# Predictions of a model fitted to DFT for known or invented materials

At the ML-r2SCAN level, Hf2Ti8Nb9V16Co (C2/m) shows a formation energy from the elements of 0.03 eV atom⁻¹.
According to ML-r²SCAN+rVV10, Nd3Dy (P63/mmc) has a formation energy from the elements of 0.02 eV atom⁻¹.
According to ML-r²SCAN+U, Pb2AcInO6 (R3) has a formation energy from the elements of -1.96 eV atom⁻¹.
According to ML-r²SCAN+rVV10, CdMg2TeSe2 (Cmc21) has a formation energy from the elements of -1.09 eV atom⁻¹.
At the ML-rev-vdW-DF2 level, SrPbO2 (P2_1/m) shows a formation energy from the elements of -2.04 eV atom⁻¹.
At the ML-r²SCAN+rVV10 level, NaLiMg4GaAlTe8 (P-42m) shows a formation energy from the elements of -0.87 eV atom⁻¹.
According to ML-r2SCAN, AgNi2VS4 (P-42m) has a formation energy from the elements of -0.59 eV atom⁻¹.
At the ML-r2SCAN level, NaLaO(SO4) (P21/c) shows a formation energy from the elements of -2.50 eV atom⁻¹.
According to ML-r2SCAN, LiMgNb3O6 (P6322) has a formation energy from the elements of -2.71 eV atom⁻¹.
At the ML-r2SCAN level, Ga7GeTcSi7O28 (P1) shows a formation energy from the elements of -2.40 eV atom⁻¹.
According to ML-HSE06, AgTiTaSr5 (P-1) has a formation energy from the elements of 0.13 eV atom⁻¹.
According to ML-r²SCAN+U, In4Mo3SO18 (Amm2) has a formation energy from the elements of -1.84 eV atom⁻¹.
At the ML-r2SCAN level, Sr4Y8Ge24Au3 (P-4m2) shows a formation energy from the elements of -0.60 eV atom⁻¹.
According to ML-r²SCAN+rVV10, KZn2O2F (P6222) has a formation energy from the elements of -1.95 eV atom⁻¹.
According to ML-HSE06, SrLaLuO4 (Cmc21) has a formation energy from the elements of -3.35 eV atom⁻¹.
According to ML-r²SCAN+rVV10, La2CuAu3Sb4 (P-4m2) has a formation energy from the elements of -0.63 eV atom⁻¹.